Predictions of a model fitted to DFT for real and hypothetical materials (not simulated directly).

Q: What does ML-DFT-r2SCAN give for the (100) facet of rubidium cobalt ruthenium oxide (RbCo3Ru4O12) (Im-3)?
A: The mean tensile surface stress (τ_11 + τ_22)/2 is 0.02 N/m.

Task: estimate the ML-r2SCAN+rVV10 result for TaNi2SbTe2(010) (P2_1/m).
Answer: mean tensile surface stress (τ_11 + τ_22)/2 0.12 N/m

Q: What does ML-DFT-r2SCAN give for the (11-20) facet of gallium actinium nitride (GaAcN2) (P3m1)?
A: The mean tensile surface stress (τ_11 + τ_22)/2 is 0.61 N/m.

Q: What does ML-DFT-r2SCAN give for the (110) surface of BaPa5O8 (P4/m)?
A: The mean tensile surface stress (τ_11 + τ_22)/2 is 0.76 N/m.

Task: estimate the ML-r2SCAN+rVV10 result for the (1-10) facet of tantalum selenide (Ta2Se9) (P-1).
Answer: mean tensile surface stress (τ_11 + τ_22)/2 0.08 N/m

Q: What does ML-DFT-r2SCAN give for TePdRu2(21-31) (P-62m)?
A: The mean tensile surface stress (τ_11 + τ_22)/2 is 2.15 N/m.

Task: estimate the ML-DFT-r2SCAN result for the (101) surface of Mg2Pd5P (Pbam).
Answer: mean tensile surface stress (τ_11 + τ_22)/2 1.31 N/m

Task: estimate the ML-DFT-r2SCAN result for the (100) surface of NbCo2 (Fd-3m).
Answer: mean tensile surface stress (τ_11 + τ_22)/2 2.24 N/m